Machine-learning estimates, not calculations

We ran ML-estimated HSE06 on Re migration by the interstitial mechanism in SiO2 (P3221) (α-quartz, charge 0) and found that its migration barrier is 1.11 eV. When interstitial Cr next to interstitial Cu in diamond cubic Si (Fd-3m) is calculated with ML-predicted HSE06, the complex binding energy (isolated defects minus complex) for Fermi level in the middle of the gap is 0.12 eV. We ran ML-HSE06 on F on C's site next to Mg on Si's site in 4H-SiC (P63mc) (remark: shallow levels aren't counted) and found that its E(+1/0) - E_VBM is 1.83 eV. We ran estimated HSE06 on a pair made of an oxygen interstitial and an indium-for-hafnium substitution (O(i)–In(Hf)) in monoclinic hafnium oxide (remark: shallow levels aren't counted) and found that its E_CBM - E(+2/+1) is 5.35 eV. When a pair made of a fluorine-for-oxygen substitution and a cadmium-for-hafnium substitution (F(O)–Cd(Hf)) in HZO (Pc) (long-range-ordered alloy) is calculated with ML-HSE06 (remark: shallow levels aren't counted), the E(+1/0) - E_VBM is 0.86 eV. We ran ML-predicted HSE06 on a pair made of a nitrogen interstitial and a cadmium-for-gallium substitution (N(i)–Cd(Ga)) in alpha-gallium nitride and found that its complex binding energy (isolated defects minus complex) for Cd(Ga) (q = 0) + N(i) (q = +1) → (Cd(Ga)–N(i)) (q = +1) is 1.33 eV. When Mn on Al's site next to interstitial K in wurtzite AlN (P63mc) is calculated with ML-estimated HSE06, the complex binding energy (isolated defects minus complex) for Mn(Al) (q = -1) + K(i) (q = +1) + e⁻ → (Mn(Al)–K(i)) (q = -1) is 0.93 eV. We ran ML-estimated r²SCAN on I(i) migration in bixbyite scandium oxide (charge state +1) and found that its migration barrier is 1.65 eV. We ran estimated HSE06 on a pair made of a silicon-for-oxygen substitution and a magnesium-for-aluminum substitution (Si(O)–Mg(Al)) in rhombohedral lanthanum aluminate (remark: shallow levels aren't counted) and found that its E(-1/-2) - E_VBM is 3.57 eV. When a pair made of a silicon-for-yttrium substitution and a phosphorus-for-yttrium substitution (Si(Y)–P(Y)) in C-type yttrium oxide is calculated with ML-HSE06, the complex binding energy (isolated defects minus complex) for Fermi level at the conduction band minimum is 0.72 eV. We ran estimated HSE06 on Mo on Ga's site next to interstitial Cu in beta-Ga2O3 (C2/m) and found that its complex binding energy (isolated defects minus complex) for Mo(Ga) (q = +2) + Cu(i) (q = +2) → (Mo(Ga)–Cu(i)) (q = +4) is -1.16 eV. When a pair made of a beryllium-for-gallium substitution and a boron-for-gallium substitution (Be(Ga)–B(Ga)) in zinc blende gallium arsenide (F-43m) is calculated with ML-estimated HSE06, the complex binding energy (isolated defects minus complex) for neutral defects is -0.07 eV. When a pair made of lithium at an interstitial site and lithium at an interstitial site (Li(i)–Li(i)) in diamond-cubic germanium is calculated with surrogate HSE06, the complex binding energy (isolated defects minus complex) for Fermi level at the valence band maximum is -0.24 eV. When a pair made of a sulfur interstitial and a selenium-for-sulfur substitution (S(i)–Se(S)) in molybdenite (molybdenum disulfide) (P63/mmc) is calculated with ML-predicted HSE06, the complex binding energy (isolated defects minus complex) for Fermi level in the middle of the gap is 0 eV. When V(Ti)-mediated N(Ti) diffusion in C54 titanium disilicide is calculated with ML-r²SCAN, the migration barrier is 3.97 eV. When a pair made of a tungsten-for-calcium substitution and a gallium-for-calcium substitution (W(Ca)–Ga(Ca)) in cubic calcium fluoride is calculated with ML-estimated HSE06, the complex binding energy (isolated defects minus complex) for Ga(Ca) (q = -1) + W(Ca) (q = 0) → (Ga(Ca)–W(Ca)) (q = -1) is 1.11 eV.